Compound  Symmetry  System  Method  Remark  Result
Sr3Al2P4  C2/c, monoclinic  substitutional S impurity at the P site  ML-r²SCAN with HSE06 band edges  further charges may be stable  (−/0) defect level above the top of the valence band 2.02 eV
amorphous S0.7Sb0.3  -  -  an ML model of a learned potential  -  specific mass 3.67 g/cm^3
LiB6C  Amm2, orthorhombic  -  ML-r2SCAN  -  high-frequency dielectric constant 7.15
Sr8Zn6InGa  Pmm2, orthorhombic  -  ML-r2SCAN  -  plasma frequency 2.84 eV
Ta4C3N  Pm-3m, cubic  neutral C-site vacancy, C-rich  ML-r2SCAN  -  E_f 0.05 eV
scandia  Pbcn, orthorhombic  (001)-oriented surface, from the bulk band edges  ML-r2SCAN  -  E_vac − E_VBM 6.69 eV
palladium tetrafluoride  P4_2/mnm, tetragonal  -  ML-r²SCAN+U+rVV10  -  electron effective mass m* 1.82 m0
Sr2Cu3O5  P4/n  -  ML-r2SCAN  -  hole effective mass m_p* 1.54 m0
Cs3Sn3AsP2Cl6  Cm, monoclinic  -  ML-r²SCAN+rVV10  -  electron effective mass m* 0.38 m0
C17H16N4  Pc, monoclinic  (032)-oriented surface  ML-r2SCAN  -  E_vac − E_VBM 5.00 eV
In4SnSe7  Pmn2_1, orthorhombic  -  ML-r²SCAN+rVV10  -  electron effective mass m* 0.44 m0
Rh (111) bonded to RuSi (110) (caesium chloride structure)  -  -  ML-r²SCAN+rVV10  this method failed a lab check  W_sep 4.65 J/m2
YPd4P2  Pnma, orthorhombic  -  ML-r²SCAN, quasi-harmonic to first order  -  r2SCAN-calculated average linear thermal expansivity at T = 300 K 12.8 ×10⁻⁶ K⁻¹
GaTi6N3  P2_1/m, monoclinic  (100)-oriented surface  ML-r2SCAN  -  work function Φ 3.96 eV
Bi2ZnO4  P2_1/c, monoclinic  -  ML-r2SCAN  -  r2SCAN electronic dielectric constant 5.02
WRuPd2  Cmcm, orthorhombic  -  ML-r2SCAN  -  E_form 0.00 eV per atom